Rough figures, taken from calculations and perturbed at random

approximate HSE06 predicts that Hf on Al's site next to Zn on Al's site in α-Al2O3 [R-3c] (remark: Hf_Al–Zn_Al(-2) is lower with its parts further apart) has a binding energy (Hf_Al′ + Zn_Al′ -> (Hf_Al–Zn_Al)′′, > 0 is attractive) of -0.04 eV. approximate HSE06 gives the complex formed by interstitial fluorine and calcium at the gallium position in wurtzite GaN (remark: Ca_Ga–F_i can rearrange into a lower defect) a (-/2-) CTL above the VBM of 1.84 eV. approximate HSE06 predicts that the complex formed by interstitial fluorine and barium at the hafnium position in monoclinic HfO₂ [#14] (remark: Ba_Hf–F_i can rearrange into a lower defect) has a (0/-) CTL above the VBM of 1.16 eV. approximate HSE06 gives the complex formed by sulfur at the nitrogen position and gallium at the aluminum position in wurtzite AlN [#186] a (0/-) CTL above the VBM of 5.47 eV. approximate HSE06 predicts that the complex formed by yttrium at the zirconium position and yttrium at the hafnium position in ordered Hf₀.₅Zr₀.₅O₂ [#7] (atomically ordered alloy) (remark: the host may rearrange around Y_Hf–Y_Zr(+2); the host may rearrange around Y_Hf–Y_Zr(+1)) has a (2+/+) CTL above the VBM of 0.44 eV. approximate HSE06 gives the complex formed by silicon at the scandium position and nitrogen at the oxygen position in C-type Sc₂O₃ a binding energy (N_O•••• + Si_Sc• -> (N_O–Si_Sc)•••••, > 0 is attractive) of -0.13 eV. approximate HSE06 gives the complex formed by beryllium at the silicon position and boron at the silicon position in 4H-SiC a binding energy (neutral defects, > 0 is attractive) of 1.2 eV. approximate HSE06 gives the complex formed by zinc at the gallium position and nitrogen at the oxygen position in monoclinic Ga₂O₃ a binding energy (N_O′ + Zn_Ga′ -> (N_O–Zn_Ga)′′, > 0 is attractive) of -0.92 eV. approximate HSE06 predicts that Ar migration by the interstitial mechanism in CdTe [F-43m] (zinc-blende, charge 0) has a three-dimensional migration energy of 0.87 eV. approximate HSE06 gives the complex formed by hafnium at the silicon position and hafnium at the silicon position in beta-Si₃N₄ a (-/2-) CTL above the VBM of 4.88 eV. approximate HSE06 predicts that Si on Ga's site next to a vacancy of In in CuAu-I ordered InGaAs2 [P-4m2] (an ordered alloy) (remark: Si_Ga–v_In can rearrange into a lower defect; v_In can rearrange into a lower defect) has a binding energy (neutral defects, > 0 is attractive) of 1.13 eV. approximate HSE06 predicts that the complex formed by a substitutional silicon impurity and a substitutional phosphorus impurity in diamond (C) (remark: the host may rearrange around P_C–Si_C(-3)) has a binding energy (P_C× + Si_C× + 3 e⁻ -> (P_C–Si_C)′′′, > 0 is attractive) of -0.81 eV. approximate r2SCAN predicts that vacancy-mediated fluorine diffusion on the oxygen sublattice in hexagonal La₂O₃ (q = +3) (remark: The guest and the vacancy have formal charges of one sign, so they may repel, and be kept together only by the definition) has a (0 0 1) in-plane migration barrier of 0.71 eV. approximate HSE06 gives the complex formed by lithium at the zinc position and copper at the zinc position in wurtzite ZnO [#186] (remark: Li_Zn probably holds its hole too weakly here) a binding energy (Cu_Zn× + Li_Zn′ -> (Cu_Zn–Li_Zn)′, > 0 is attractive) of -0.22 eV. approximate HSE06 gives the complex formed by a substitutional nitrogen impurity and a substitutional aluminum impurity in diamond cubic Si a binding energy (Fermi energy at the conduction band edge, > 0 is attractive) of 0.48 eV. approximate HSE06 predicts that vacancy-mediated tin diffusion on the germanium sublattice in diamond-cubic Ge (q = -1, unpaired electrons: 1) (remark: At the lowest form or the saddle a carrier is only weakly bound, and spreads over much of the supercell; The program warned of excitonic_instability at the lowest form or on the highest hop, so an electronic state may not be the lowest) has a three-dimensional migration energy of 1.06 eV.